Surrogate-model predictions

ML-r²SCAN+rVV10 gives Fm-3m Cu(110) on Imma Zn2SnO4(100) [spinel (110)] (remark: this method failed a lab check: work of separation) an interface separation energy of 1.8 J/m².

ML-r²SCAN+rVV10 predicts that Sr(001) on HfO2(100) (polar orthorhombic hafnia structure) (remark: this method failed a lab check: a work of adhesion's change between two substrates) has a work of interfacial separation per unit area of 1.36 J/m².

ML-r²SCAN+rVV10 gives CrB₄ (101) on top of CsPbCl₃ (100) (remark: this method failed a lab check: work of separation) an interface separation energy of 0.65 J/m².

ML-r²SCAN+rVV10 gives Nb₅Se₄ (100) on top of ScAlCO (011̄2) (remark: this method failed a lab check: work of separation) an interface separation energy of 0.39 J/m².

ML-r²SCAN+rVV10 predicts that Mo₃Te₄ (101̄1) on top of Ti₃Se₄ (101̄0) has an interface separation energy of 1.11 J/m².

ML-r²SCAN+rVV10 gives HfH₂ (112) on top of Sc₃InN (100) an interface separation energy of 2.71 J/m².

ML-r²SCAN+rVV10 gives Fm-3m Ag(111) on R-3m TlSbTe2(0001) (remark: this method failed a lab check: work of separation) an interface separation energy of 0.6 J/m².

ML-r²SCAN+rVV10 predicts that Fd-3m LiGa(111) on I4/mmm OsAl2(001) (remark: this method failed a lab check: work of separation) has an interface separation energy of 1.53 J/m².

ML-r²SCAN+rVV10 predicts that P63mc MoN(10-10) on P4/mmm PdHg(101) has an interface separation energy of 2.16 J/m².

ML-r²SCAN+rVV10 predicts that V₃Sb (110) on top of LaCuOSe (102) (remark: this method failed a lab check: work of separation) has an interface separation energy of 2.71 J/m².

ML-r²SCAN+rVV10 gives Ba₅Nb₄O₁₅ (0001) on top of K₂SiF₆ (111) an interface separation energy of 0.83 J/m².

ML-r²SCAN+rVV10 gives Ti₈C₅ (011̄2) on top of CuSbS₂ (001) (remark: this method failed a lab check: work of separation) an interface separation energy of 2.95 J/m².